Surrogate-model predictions

Formula; Functional; Remark; Work of separation [J m-2]
Fm-3m TbN(100) on P4/nmm WO3(001); ML-r²SCAN+rVV10; -; 1
CaTe(100) (Fm-3m)/SrBi2O4(100) (C2/m); ML-r²SCAN+rVV10; -; 0.35
Pm-3m PrB6(111) on R-3c IrF3(0001); ML-r²SCAN+rVV10; this method failed a lab check: work of separation; 2.92
Ir4Si5(001) (P21/m)/Zn2SnO4(101) (Imma) [spinel (111)]; ML-r²SCAN+rVV10; this method failed a lab check: work of separation; 2.26